{"formula": "monoclinic Li₄Mn₃Cr(PO₄)₄", "sg": "Pm", "xc": "ML-r²SCAN+U", "valence-band hole effective mass [m_e]": 8.9}
{"formula": "AgAl3Sb2S2", "sg": "P1", "xc": "ML-DFT (r2SCAN)", "elastic shear modulus [GPa]": 25.2}
{"formula": "orthorhombic WReC₂", "sg": "Imm2", "xc": "ML-DFT-LDA", "E_f [eV atom⁻¹]": -0.10}
{"formula": "orthorhombic Ba₃P₄ (010)/tetragonal CaO₂ (001) junction", "xc": "ML-r²SCAN+rVV10 with HSE06 band edges", "valence-band offset (Ba₃P₄ minus CaO₂) [eV]": 2.83}
{"formula": "Li3Ni5O10", "sg": "P1", "case": "(010) surface", "xc": "ML-DFT (r2SCAN)", "surface energy γ [J/m2]": 1.00}
{"formula": "solid solution of indium in nickel at a temperature of 600 K", "xc": "ML-DFT (r2SCAN)", "ΔG_seg at grain boundaries [eV]": -0.74}
{"formula": "Cr (110) on a Li₂CO₃ (001) substrate", "xc": "ML-r²SCAN+rVV10 with HSE06 band edges", "n-type Schottky barrier [eV]": 3.15}
{"formula": "GaAs₀.₃₇₅Sb₀.₆₂₅/Al₀.₁₈₇₅Ga₀.₈₁₂₅As heterojunction grown on InP(001)", "xc": "ML-HSE06+SOC", "remark": "this method failed a lab check", "conduction-band offset (Al₀.₁₈₇₅Ga₀.₈₁₂₅As minus GaAs₀.₃₇₅Sb₀.₆₂₅) [eV]": -0.17}
{"formula": "PaHTeS", "sg": "R3m", "xc": "ML-r²SCAN+rVV10", "electron effective mass [m_e]": 7.1}
{"formula": "two-layer KC₃H₃O₃ slab", "xc": "ML-r²SCAN+rVV10", "remark": "this method failed a lab check", "work of adhesion (Wad) [J/m2]": 0.223}
{"formula": "Al₀.₄₃₇₅Ga₀.₅₆₂₅As/GaP₀.₈₇₅Sb₀.₁₂₅ heterojunction grown on AlAs₀.₄₅Sb₀.₅₅(110)", "xc": "ML-HSE06+SOC", "remark": "this method failed a lab check", "valence-band offset (Al₀.₄₃₇₅Ga₀.₅₆₂₅As minus GaP₀.₈₇₅Sb₀.₁₂₅) [eV]": -0.20}
{"formula": "cubic ZrO₂ (110)/orthorhombic In₄Te₃ (010) stack", "xc": "ML-r²SCAN+rVV10", "remark": "this method failed a lab check", "ideal work of separation (W_sep) [J/m2]": 0.50}